Estimates for ideal, clean interfaces

Q: What does ML-predicted r²SCAN+rVV10 give for tetragonal MnGa(001) on an orthorhombic PtGe(001) substrate?
A: The work of separation per unit area is 2.9 J m-2.